tetragonal SnO2(100)/hexagonal InN(11-20) interface
functional: ML-r2SCAN+rVV10
remark: this method failed a lab check
work of separation: 1.46 J/m²

LuBi7Ti16O44 [P3m1]
functional: ML-r²SCAN
shear modulus: 60 GPa

CuCrO4 [P2/c, no. 13]
functional: ML-HSE06
formation energy: -1.14 eV per atom

LaNb3Ga2B4(011) surface [P2/c, no. 13]
functional: ML-r²SCAN
surface energy: 1.94 J/m²

SrCa2Ag2 [P4/mbm, no. 127]
functional: ML-r²SCAN
plasma frequency: 3.47 eV

Fe6Co9Ni3Pt2S20 [R3, no. 146], neutral sulfur vacancy defect (Vac_S), sulfur chemical potential at its upper limit
functional: ML-r²SCAN
formation energy: 3.03 eV

Bi7O10(10-10) surface [P-3, no. 147]
functional: an ML model of the study of adsorption in HSE06+D4 (starting from r2SCAN's structures)
adsorption energy of H by HSE06+D4: -0.75 eV

ZnSnO3 [R3c], interstitial H
functional: an ML model of the study of a defect (r2SCAN, against HSE06's band edges)
remark: further charges may be stable
defect's formation energy in mid-gap, under the growth that favours it: -0.40 eV

Ti4GeC2Sb [P-6m2, no. 187]
functional: ML-r²SCAN
shear modulus: 86 GPa

MgCdGe2P4 [I-4, no. 82]
functional: ML-r²SCAN
mean lattice thermal conductivity with one isotope of each element at 300 K by the Boltzmann equation in r2SCAN: 14.9 W/(m K)

TiZn3/InP(001) metal-semiconductor junction
functional: ML-r²SCAN
interface energy: 0.30 J/m²

Ba2Mg4Sc9Pd3 [Imm2, no. 44]
functional: ML-r²SCAN
plasma frequency: 1.86 eV

ScZrAs [P4/nmm, no. 129]
functional: ML-r²SCAN
plasma frequency: 3.48 eV

Dy2NbGaO7 [P-421m]
functional: ML-r2SCAN+U
hole mass: 2.86 m_e

NaAl2Ti2NbO10(100) surface [Amm2, no. 38]
functional: ML-r²SCAN
surface energy: 1.01 J/m²

BaRh2F12 [P-1, no. 2]
functional: ML-r2SCAN+rVV10
shear modulus: 15.4 GPa

Zr3Fe/AlGaAs2(001) metal-semiconductor junction
functional: ML-r2SCAN with HSE06 band edges
remark: this method failed a lab check
electron barrier: 0.69 eV

Ti4AlGaSbO13 [R3, no. 146]
functional: ML-r²SCAN
electronic permittivity by r2SCAN: 6.07

Sc3Pt2Ge3 [Cmcm], neutral Pt vacancy, Pt-rich
functional: ML-r²SCAN
formation energy: 2.62 eV

thoreaulite (SnTa2O6)
functional: ML-HSE06
estimated band gap: 3.07 eV

Zr2RuPtSn2 [I-42d], In on Sn's site
functional: ML-r2SCAN with HSE06 band edges
remark: further charges may be stable
transition level above valence band (0/-1): 0.01 eV

C7H6Br2N4Zn [P2_1/c, no. 14]
functional: an ML model of an optimally tuned hybrid with spin-orbit coupling
estimated band gap: 5.54 eV

LiAg3In4Te8 [P-4, no. 81]
functional: ML-r2SCAN and r2SCAN+rVV10
electronic permittivity: 8.6

Pb4SiTeS4 [R3m], neutral S vacancy, S-rich
functional: ML-r²SCAN
formation energy: 2.07 eV

Cr(110)/ZnTiO3(10−14) (ilmenite structure) interface
functional: ML-r2SCAN+rVV10 with HSE06 band edges
electron barrier: 0.97 eV

Sc [P6/mmm, no. 191], dilute Al impurity
functional: ML-r²SCAN
heat of solution from its element: -1.02 eV

Sr2WO4 [Pbca, no. 61], neutral oxygen vacancy defect (Vac_O), oxygen chemical potential at its upper limit
functional: ML-r2SCAN+U
formation energy: 5.73 eV

LaPt2Cu2 [I4/mmm, no. 139]
functional: ML-r2SCANh
formation energy: -0.70 eV per atom

cubic Ba3SnO(110) on top of cubic BaSe(100)
functional: ML-r2SCAN+rVV10 with HSE06 band edges
remark: this method failed a lab check
electron barrier: 0.11 eV

Cr4As3P(001) surface [Pmm2, no. 25]
functional: ML-RPBE
adsorption energy of S by RPBE: -1.13 eV

stack of two GaSnTe monolayers
functional: ML-r2SCAN+rVV10
remark: this method failed a lab check
work of separation: 0.243 J/m²

amorphous W79Al13Pb8 at 2.609 g/cm³
functional: ML-r2SCAN+rVV10
remark: a learned potential made the glass
formation energy: 0.57 eV/atom